{"compound": "Ca4Sc11In5Ir2Pt4", "space_group": "Cm", "method": "ML-DFT (r2SCAN)", "max. plasma freq. [eV]": 2.34}
{"compound": "Ga₃CuLu₂", "space_group": "R3m", "method": "ML-DFT (r2SCAN)", "max. plasma freq. [eV]": 3.75}
{"compound": "Rh₂In₄La₃", "space_group": "C2/m", "method": "ML-DFT (r2SCAN)", "max. plasma freq. [eV]": 3.07}
{"compound": "NiLuGe₂", "space_group": "Cmcm", "method": "ML-DFT (r2SCAN)", "max. plasma freq. [eV]": 5.32}
{"compound": "Pb₄AgPt₅", "space_group": "P4/mmm", "method": "ML-DFT (r2SCAN)", "max. plasma freq. [eV]": 5.92}
{"compound": "CrCo₂Ge", "space_group": "P4/mmm", "method": "ML-DFT (r2SCAN)", "max. plasma freq. [eV]": 3.35}
{"compound": "Zr5OTa6", "space_group": "C2/m", "method": "ML-DFT (r2SCAN)", "max. plasma freq. [eV]": 4.10}
{"compound": "In₃Sc₆SN₅", "space_group": "Pmc2₁", "method": "ML-DFT (r2SCAN)", "max. plasma freq. [eV]": 4.63}
{"compound": "Rh2Pt4Al3Si", "space_group": "R-3m", "method": "ML-DFT (r2SCAN)", "max. plasma freq. [eV]": 5.03}
{"compound": "Ni₈BSbIrPt₂", "space_group": "C2/m", "method": "ML-DFT (r2SCAN)", "max. plasma freq. [eV]": 3.47}
{"compound": "Mg₂In₃Pd₃", "space_group": "Pm", "method": "ML-DFT (r2SCAN)", "max. plasma freq. [eV]": 6.15}
{"compound": "Au2Zn2Sb", "space_group": "I4/mmm", "method": "ML-DFT (r2SCAN)", "max. plasma freq. [eV]": 7.52}
{"compound": "InLa₂Se", "space_group": "Cmcm", "method": "ML-r2SCAN+rVV10", "max. plasma freq. [eV]": 3.24}
{"compound": "In₇Ga₂Sr", "space_group": "I4/mmm", "method": "ML-DFT (r2SCAN)", "max. plasma freq. [eV]": 6.41}
{"compound": "Al₂Ir₄ZrHf", "space_group": "P-6m2", "method": "ML-DFT (r2SCAN)", "max. plasma freq. [eV]": 4.73}
{"compound": "TaMoC₂", "space_group": "R3", "method": "ML-DFT (r2SCAN)", "max. plasma freq. [eV]": 3.91}
{"compound": "Be₃Ir₄AgSr₂", "space_group": "P-4m2", "method": "ML-DFT (r2SCAN)", "max. plasma freq. [eV]": 3.89}
{"compound": "Ca₃GeIn₁₂", "space_group": "P4/mmm", "method": "ML-DFT (r2SCAN)", "max. plasma freq. [eV]": 6.02}
{"compound": "Ir₂PdW", "space_group": "P4/mmm", "method": "ML-DFT (r2SCAN)", "max. plasma freq. [eV]": 6.75}
{"compound": "Fe₄YbGe₂", "space_group": "P4₂/mnm", "method": "ML-DFT (r2SCAN)", "max. plasma freq. [eV]": 3.59}
{"compound": "Au6Ga5", "space_group": "C2/m", "method": "ML-DFT (r2SCAN)", "max. plasma freq. [eV]": 5.96}
{"compound": "Cu₆ZrSc", "space_group": "P4/mmm", "method": "ML-DFT (r2SCAN)", "max. plasma freq. [eV]": 4.72}
{"compound": "Co2AsTe2", "space_group": "P63/mmc", "method": "ML-r2SCAN+rVV10", "max. plasma freq. [eV]": 4.32}
{"compound": "Sr2Ge2Si", "space_group": "I4122", "method": "ML-DFT (r2SCAN)", "max. plasma freq. [eV]": 2.44}
{"compound": "Al₅Sr₅Si", "space_group": "P-6m2", "method": "ML-DFT (r2SCAN)", "max. plasma freq. [eV]": 2.58}
{"compound": "GaCuIn", "space_group": "R-3m", "method": "ML-DFT (r2SCAN)", "max. plasma freq. [eV]": 8.39}
{"compound": "MgNi2IrB", "space_group": "P4/mmm", "method": "ML-DFT (r2SCAN)", "max. plasma freq. [eV]": 1.62}
{"compound": "Yb₅BaSb₂", "space_group": "Immm", "method": "ML-DFT (r2SCAN)", "max. plasma freq. [eV]": 1.22}
{"compound": "Al₄CoSc", "space_group": "Cmcm", "method": "ML-DFT (r2SCAN)", "max. plasma freq. [eV]": 5.31}
{"compound": "AlAuEr", "space_group": "Pnma", "method": "ML-DFT (r2SCAN)", "max. plasma freq. [eV]": 4.60}
{"compound": "Co₉ScZr₂", "space_group": "R-3m", "method": "ML-DFT (r2SCAN)", "max. plasma freq. [eV]": 2.94}
{"compound": "Zr2Al2In3Ir", "space_group": "P4/mmm", "method": "ML-DFT (r2SCAN)", "max. plasma freq. [eV]": 4.70}